Surrogate-model predictions

## SiC in P63mc, diffusing Ti interstitials in charge state +1, 4H
ML-estimated r2SCAN results
migration barrier: 3.03 eV

## polar orthorhombic HfO2, Y_Hf substitutional defect adjacent to Na at a site normally held by Hf
ML-predicted HSE06 results
remark: shallow levels aren't counted
ε(+1/0) − E_V: 0.6 eV